Estimates, from a fitted model

# ML-estimated lattice parameter a [angstroms]; ML-estimated Debye temperature Θ_D [kelvin]; ML-estimated bulk modulus [gigapascals]; ML-estimated thermal conductivity [W m⁻¹ K⁻¹]
SmZn3 (Pm-3m, no. 221): 5.716, 290, 71, 20.1
LiNa3CrSe4 (P-43m, no. 215): 7.90, 200, 24.4, 1.15
BiOBr0.38I0.62 (P4/nmm, no. 129): 4.012, 160, 40.6, 0.89
Cs2.37Rb0.63Mg2Cl7 (I4/mmm, no. 139): 5.500, 210, 24.3, 0.75
Im-3m MoTi: 3.005, 340, 168, 38.4
Cs2PbBr2N2O6 (I41/amd, no. 141): 7.32, 140, 17.6, 0.60
R-3m La1.2Sr2.7Ir0.9Te0.1O7.35: 6.63, 360, 119, 1.69
SrBa2F6 (P-31m, no. 162): 6.44, 300, 57, 2.96